Formula & Symmetry & Theory & Modulus of elasticity in shear [GPa] \\
\hline
Sc2O2S & P21/c & ML-r2SCAN+D4 & 66 \\
PdSeS & R-3m & ML-r2SCAN+rVV10 & 24.0 \\
Ag2BeSiSe4 & P-1 & ML-r2SCAN & 18.0 \\
Ac2AlP3 & Pnma & ML-r2SCAN & 40.1 \\
Sn3SSe2 & P-3m1 & ML-r2SCAN+rVV10 & 33.0 \\
Li5NbO4 & No. 15 & ML-r2SCAN & 72 \\
CuNi2Bi5 & Pmna & ML-r2SCAN+rVV10 & 19.9 \\
Zr2Ta3NbGa3C3 & No. 156 & ML-PBEsol & 111 \\